These calculated values have been blurred a little, so none is exact

approximate r2SCAN predicts that diffusing P interstitials in charge state +3 in GaN (wurtzite) has a migration barrier (within the (0 0 1) plane) of 1.22 eV. approximate HSE06 gives a vacant Sc site in C-type Sc2O3 a E(0/-3) − E_VBM of 2.19 eV. approximate HSE06 predicts that a nearest-neighbor pair of O replacing a N atom and substitutional O on the N sublattice in wurtzite AlN has a binding energy (positive if they attract) (O_N(+1) + O_N(+1) → O_N–O_N(+2)) of -0.83 eV. approximate HSE06 gives the first-neighbour pair formed by Si on the Ga sublattice and a single Si atom replacing Ga in InGaZnO4 [P2/m] (an ordered alloy) a Fermi-level-dependent binding energy at the valence band's top of -0.05 eV.